Formula, Symmetry, System, Functional, Remark, Result
Mn₅Al₆Cr₁₀Ru₃Rh₁₂, P-3m1, "V(Cr)⁰ defect, Cr-rich", ML-r²SCAN, -, formation energy E_f 1.42 eV
In2(C2O4)(SeO3)2·4H2O, P-1, -, ML-r2SCAN+rVV10, -, mh* 7.3 m_e
a-Al₀.₆Si₀.₄O₀.₅₃₈N₀.₇₇₅, -, -, ML-r2SCAN+rVV10, a learned potential made the glass, formation energy -1.95 eV per atom
LaCuO₃(10-14) [R-3c]/AuZn(110) [Pm-3m], -, -, ML-r2SCAN+rVV10, this method failed a lab check, work per unit area to separate the interface into two free surfaces 2.71 J/m2
"crystalline Tl₃Tc on top of HfSiO₄, with 2 O/nm² at the interface", -, -, ML-r²SCAN, a learned potential made the glass, ideal work of separation with unrelaxed surfaces 0.88 J/m2
NiSi₂/InP(110) stack, -, -, ML-r²SCAN, -, interfacial energy 0.95 J/m2
YB12 on CdTe(110), -, -, ML-r2SCAN with HSE06 band edges, this method failed a lab check, n-type SBH 0.07 eV
AlP(100) [F-43m]/PtAs₂(100) [Pa-3] interface, -, -, ML-r2SCAN+rVV10 with HSE06 band edges, -, Ev(AlP) - Ev(PtAs₂) -1.11 eV
Hg₂CdTe₂Se, Cmc2₁, V(Se) defect, ML-HSE06, further charges may be stable, (+1/0) charge transition level above the VBM 0.38 eV
bcc Cr, -, isolated S solute atom, ML-r²SCAN, -, impurity solution energy relative to its pure element 1.29 eV
Co₃W on top of HfO₂, -, -, ML-r²SCAN, a learned potential made the glass, ideal work of separation with unrelaxed surfaces 2.33 J/m2
Rh(111) on SrF2(111) (fluorite structure), -, -, ML-r2SCAN+rVV10 with HSE06 band edges, -, n-type SBH 3.92 eV
"amorphous SiO₂/HfO₂ with a mixed-oxide dipole layer (75% P, 25% Pt)", -, -, ML-r²SCAN, a learned potential made the glass; this method failed a lab check; the HfO2 is largely crystalline, change in threshold voltage -0.619 V
V₂BSbO₈, I-4m2, -, ML-r2SCAN+U, -, estimated band gap 0.92 eV
SbAsTe₂P(01-18) slab, R3m, -, ML-r2SCAN+rVV10, -, surface formation energy 0.34 J/m2
Hf₃Be₂Cd₆Ge₉O₃₂, P2₁, -, "ML-r2SCAN, averaged at 300 K, over all directions", -, mean hole effective mass mh* 10.7 m_e
SrRu2As2, I4/mmm, -, ML-r²SCAN, -, heat of formation -0.78 eV per atom
Sr2InN, Cmcm, "N migration by the interstitial mechanism, path: the easiest", ML-r2SCAN on a learned potential's paths, -, migration barrier Em 0.91 eV
MoO₂(10-1) [P2₁/c]/LaScO₃(100) [Pnma], -, -, ML-r2SCAN+rVV10 with HSE06 band edges, this method failed a lab check, n-type SBH 2.81 eV
CdAs₂O₆, Pbcn, -, ML-r²SCAN, -, mh* 4.3 m_e
Ni(001)/LiCl(001) interface, -, -, ML-r2SCAN+rVV10 with HSE06 band edges, -, n-type SBH 3.56 eV
Ca2Tm5S8, I4/mmm, (110) surface, ML-r²SCAN, -, surface formation energy 0.65 J/m2
NaScSiO₄, P2₁/c, -, ML-r²SCAN, -, heat of formation -3.17 eV per atom
ZrSi/AlN(10-10) stack, -, -, ML-r²SCAN, -, interfacial energy 2.26 J/m2